Approximate values from a learned model for real and hypothetical materials (not first-principles results)

formula	symmetry	theory	free-carrier plasma energy without interband screening [eV]
MgCuAgIn	F$\bar{4}$3m, #216	ML-r²SCAN	7.85
CrNi$_{7}$	Fm$\bar{3}$m, #225	ML-r²SCAN	4.91
Sc$_{3}$AsSe$_{2}$	C2/m, #12	ML-r²SCAN	4.14
LaYNi$_{2}$Ge$_{2}$	P$\bar{3}$m1, #164	ML-r²SCAN	4.02
Ba2PdPtO2	No. 47	ML-r²SCAN	2.77
LaZrRh$_{2}$	Fm$\bar{3}$m, #225	ML-r²SCAN	4.76
Th3Cr3As4	P63/mmc	ML-r²SCAN	1.89
GaCa$_{2}$Pd$_{3}$Pt$_{6}$	R$\bar{3}$m, #166	ML-r²SCAN	3.65
SrAl$_{9}$Cu$_{2}$	I4$_{1}$/amd, #141	ML-r²SCAN	4.61
Mg5Ti4Zn	P4/mmm	ML-r²SCAN	2.81
Hf6C5N	C2/m	ML-r²SCAN	4.58
FePd5	Cmmm	ML-r²SCAN	5.56
LaCuSi2	Cmcm	ML-r²SCAN	3.58
Ca$_{6}$Au$_{5}$Sb	P6$_{3}$/mmc, #194	ML-r²SCAN	2.77
Y$_{12}$MgAg$_{6}$	Im$\bar{3}$, #204	ML-r²SCAN	1.43
AlW$_{3}$Te$_{3}$	P6$_{3}$/m, #176	ML-r²SCAN+rVV10	1.75
Ba$_{6}$IrYIn	P312, #149	ML-r²SCAN	1.44
Sc$_{2}$Mn$_{6}$NbB$_{11}$Os$_{3}$	P4/mbm, #127	ML-r²SCAN	2.20
Y$_{2}$ScPd$_{2}$	P4/mbm, #127	ML-r²SCAN	2.57
LaAu$_{5}$Ga$_{2}$	Immm, #71	ML-r²SCAN	4.90
La$_{2}$PtAg$_{3}$Al$_{4}$	P$\bar{4}$m2, #115	ML-r²SCAN	4.38
SrCa$_{2}$La$_{2}$Al$_{6}$AgRu	Pm, #6	ML-r²SCAN	2.39
Sr$_{2}$Au$_{3}$Zn$_{4}$Si	I$\bar{4}$m2, #119	ML-r²SCAN	4.48
AgAu$_{5}$Al	P4/mmm, #123	ML-r²SCAN	7.52
Sr$_{7}$Zn$_{12}$Ag$_{5}$Sb$_{15}$	C2/m, #12	ML-r²SCAN	1.72
Sc$_{6}$Pd$_{5}$Sn	Cmmm, #65	ML-r²SCAN	4.24
YLaRuIr	Amm2, #38	ML-r²SCAN	3.60
MgNi$_{2}$Cu	P4/mmm, #123	ML-r²SCAN	5.03
FeCu$_{6}$Pt$_{9}$Rh$_{32}$	Pmm2, #25	ML-r²SCAN	3.99
Hf2As3	P4/m	ML-r²SCAN	3.67
Zr$_{4}$Ta$_{6}$As$_{5}$W$_{10}$	P3$_{1}$, #144	ML-r²SCAN	2.38
Sr$_{2}$ZnCu$_{7}$	P$\bar{4}$m2, #115	ML-r²SCAN	5.16